{"formula": "Bi8S7I8O", "sg": "No. 92", "xc": "ML-r²SCAN+rVV10", "shear modulus G [GPa]": 12.0}
{"formula": "MnMoO4", "sg": "Pnma", "case": "(100) surface, from the bulk band edges", "xc": "ML-DFT-r2SCAN", "ionization potential (IP) [eV]": 6.70}
{"formula": "AgInTeS", "sg": "No. 9", "case": "Ga_{In}", "xc": "ML-DD-RSH-CAM", "remark": "further charges may be stable", "charge-state transition level (+/0) referenced to the VBM [eV]": 0.01}
{"formula": "La12Ti15Be9SnPd5 (001)", "sg": "No. 38", "xc": "ML-DFT-r2SCAN", "WF [eV]": 2.60}
{"formula": "Bi4MgO7", "sg": "No. 164", "xc": "ML-DFT-HSE06", "predicted VBM–CBM gap [eV]": 2.45}
{"formula": "KTaO3/Ba0.5Sr0.5GeO3 on KTa0.5Sb0.5O3(001)", "xc": "an ML model of a dielectric-dependent hybrid + SOC", "remark": "this method failed a lab check", "valence-band offset (KTaO3 minus Ba0.5Sr0.5GeO3) [eV]": -0.48}
{"formula": "Zr5O2S8", "sg": "C2/m", "xc": "ML-DFT-r2SCAN", "average electron effective mass [mₑ]": 0.87}
{"formula": "hexagonal close-packed W", "case": "dilute solid solution of tantalum", "xc": "ML-DFT-r2SCAN", "heat of solution with respect to the pure elemental solute [eV]": -0.30}
{"formula": "bilayer InI (space group 194)", "xc": "ML-r²SCAN+rVV10", "remark": "this method failed a lab check", "work of separation W_sep [J m⁻²]": 0.267}
{"formula": "Pnma Sr2Si(100) on F-43m AlAs(111)A", "xc": "ML-r²SCAN+rVV10 with HSE06 band edges", "valence-band offset (Sr2Si minus AlAs) [eV]": 0.74}
{"formula": "Bi2MgTiO6", "sg": "No. 107", "xc": "ML-DFT-r2SCAN", "predicted VBM–CBM gap [eV]": 2.11}
{"formula": "largely disordered Au3Cr–amorphous HfO2 interface", "xc": "ML-DFT-r2SCAN", "remark": "a learned potential made the glass", "unrelaxed interfacial separation energy per unit area [J m⁻²]": 1.44}
{"formula": "C2H3Cl3", "sg": "No. 14", "xc": "ML-r²SCAN+rVV10", "effective mass of holes [mₑ]": 5.6}
{"formula": "BGO (Bi4Ge3O12)", "case": "Mg_{Bi}, at the defect's most favorable μ limit", "xc": "ML-r²SCAN with HSE06 band edges", "remark": "further charges may be stable", "formation energy ΔE_f with the Fermi level at the center of the bandgap [eV]": 0.95}
{"formula": "interface between RuAl(110) and Ti2N(101) (anti-rutile structure)", "xc": "ML-r²SCAN+rVV10", "remark": "this method failed a lab check", "W_sep [J m⁻²]": 3.50}
{"formula": "Ag4Au5Mn", "sg": "No. 2", "xc": "ML-DFT-r2SCAN", "free-carrier plasma frequency [eV]": 6.13}
{"formula": "Ba3Sr2Si2N6", "sg": "C2/c", "xc": "ML-DFT-r2SCAN", "average electron effective mass [mₑ]": 0.55}
{"formula": "amorphous Si0.48Ba0.37Zr0.15O1.31N0.213", "xc": "ML-r²SCAN+rVV10", "remark": "a learned potential made the glass", "dens. [g/cc]": 4.26}
{"formula": "MgPdBi2", "sg": "No. 156", "xc": "ML-r²SCAN+rVV10", "B_0 [GPa]": 62}
{"formula": "ScRh/Si(100) contact, with segregated Li", "xc": "ML-r²SCAN with HSE06 band edges", "remark": "this method failed a lab check", "n-type barrier height [eV]": 0.29}
{"formula": "Na3In3PbO8", "sg": "No. 166", "xc": "ML-DFT-r2SCAN", "effective mass of holes [mₑ]": 3.5}
{"formula": "Ag6Se2S", "sg": "No. 15", "case": "migration of the Ag interstitial, ion charge: 2, path: the easiest", "xc": "ML-HSE06 on a learned potential's paths", "migration energy [eV]": 0.19}
{"formula": "KLiBeTe2", "sg": "I-4m2", "xc": "ML-r²SCAN, over all directions", "average electron effective mass [mₑ]": 0.46}
{"formula": "interface between Hf(0001) and TiO2(100) (rutile structure)", "xc": "ML-r²SCAN+rVV10 with HSE06 band edges", "n-type barrier height [eV]": 0.29}